Estimated by a model fitted to DFT

estimated r2SCAN+rVV10 predicts that R-3m Bi2Te3(0001) on F-43m AlP(111)A has a work of separation of 0.65 J/m². estimated r2SCAN+rVV10 predicts that L21 Co2MnGe(110) on a cubic gallium arsenide (110) substrate (remark: this method failed a lab check: work of separation) has a work of separation of 2.21 J/m².